Q: What does ML-r2SCANh give for SrB₂O₄ (space group Cc)?
A: The electronic permittivity is 2.6.

Q: What does ML-DFT-r2SCAN give for the (100) surface of Sc2Nb3FeRu2Rh9N2 (space group Cmcm)?
A: The surface energy is 2.3 J/m².

Task: estimate the ML-r2SCAN with HSE06 band edges result for Co_Zn in Be₃ZnSe₄ (space group P4̄3m) (remark: further charges may be stable).
Answer: transition level above valence band (0/-1) 2.5 eV

Q: What does an ML model of a dielectric-dependent hybrid+SOC give for the β-AlInₓGa₁₋ₓO₃ (x = 0.5)/β-(AlₓGa₁₋ₓ)₂O₃ (x = 0.25) interface, coherently strained to (010)-oriented β-Al₁.₅In₀.₂₅Ga₀.₂₅O₃ (remark: this method failed a lab check)?
A: The electron barrier from the first layer into the second is 0.5 eV.

Task: estimate the ML-r2SCAN+rVV10 with HSE06 band edges result for 1L-SnO supported on Au(100) (remark: this method failed a lab check).
Answer: electron barrier 1.6 eV

Q: What does ML-r2SCAN with HSE06's shift give for a-Ga₃₆S₃₆Ge₁₈Se₁₀ (remark: a learned potential made the glass; this method failed a lab check)?
A: The predicted Tauc gap is 1.3 eV.

Task: estimate the ML-r2SCAN+rVV10 result for Au₃Rb₂KCl₁₂ (space group I4̄m2).
Answer: formation energy -1.1 eV per atom

Task: estimate the ML-DFT-r2SCAN result for Pd₂FrO₃ (space group R3̄m).
Answer: mean electron effective mass 6 electron masses

Q: What does ML-RPBE give for Pt₁₄Co₆Sc₃(201) surface (space group C2/m)?
A: The adsorption energy of C by RPBE is 2.3 eV.

Task: estimate the ML-DFT-r2SCAN result for amorphous Ba68Ta24Ni8 (remark: a learned potential made the glass).
Answer: density 5.5 g/cm³

Task: estimate the ML-r2SCAN+rVV10 with HSE06 band edges result for V(110) deposited on BiOCl(001).
Answer: electron barrier 0.0 eV

Task: estimate the ML-DFT-r2SCAN result for the (112) surface of CoNiRh2 (space group I-4m2).
Answer: work function 4.9 eV